{"formula": "IrAs₃ (100) grown on hexagonal GaN (101̄0)", "xc": "ML-r2SCAN+rVV10", "interface dipole [eV]": 0.6}
{"formula": "Au₁₀SbSnZn₂", "sg": "P2₁", "xc": "ML-r2SCAN", "states at Fermi level with spin-orbit coupling [per eV per atom]": 0.29}
{"formula": "intermetallic Ca₂TiIr₃", "sg": "Cmmm", "xc": "ML-r2SCAN", "resistivity times mean free path along best axis [×10⁻¹⁶ Ω m²]": 12}
{"formula": "AsMgSbSr₂", "sg": "P2₁/m", "xc": "ML-r2SCAN+rVV10", "highest longitudinal phonon frequency at gamma [cm-1]": 295}
{"formula": "chromium iron gallium nitride (CrFeGaN)", "sg": "P3̄m1", "xc": "ML-r2SCAN", "transverse sound speed [km/s]": 3.6}
{"formula": "Be₄CoFeSi₂Ta₂", "sg": "R3m", "xc": "ML-r2SCAN", "Poisson ratio": 0.23}
{"formula": "Bi₂ClO₄Tl", "sg": "P4/mmm", "xc": "ML-r2SCAN", "isochoric specific heat at 298 K [J/(g K)]": 0.24}
{"formula": "barium beryllium chloride (BaBeCl₄)", "sg": "I4₁/amd", "xc": "ML-r2SCAN+U+rVV10 shifted to the HSE06 gap", "refractive index at long wavelengths": 1.7}
{"formula": "intermetallic Y₃AlNi₆Au₂", "sg": "P2₁/c", "xc": "ML-r2SCAN", "states at Fermi level with spin-orbit coupling [per eV per atom]": 0.55}
{"formula": "intermetallic BaHf₂LaIr", "sg": "P4/mmm", "xc": "ML-r2SCAN", "permittivity at 633 nm (ε1)": 4}
{"formula": "Ba2Cu2LiF12", "sg": "P-1", "case": "at 300 K", "xc": "ML-r2SCAN", "lattice thermal conductivity [W/(m K)]": 1.4}
{"formula": "FeCuGeSe3", "sg": "Cc", "xc": "ML-r2SCAN", "r2SCAN gap without the coupling [eV]": 0.5}